Learned estimates of DFT results for possibly hypothetical materials (not first-principles results).

ML-r²SCAN+rVV10 run on Hf(0001) on a quartz-structured SiO2(0001) substrate finished: film–substrate separation = 2.66 Å
ML-r²SCAN+rVV10 run on Ir(111) on a TiO2-terminated SrTiO3(001) substrate finished: film–substrate separation = 2.16 Å
ML-r²SCAN+rVV10 run on Sc(0001) on TiSi2(001) (C54 structure) finished: film–substrate separation = 2.10 Å
ML-r²SCAN+rVV10 run on Au(111) on a HfSi(210) substrate finished: film–substrate separation = 1.86 Å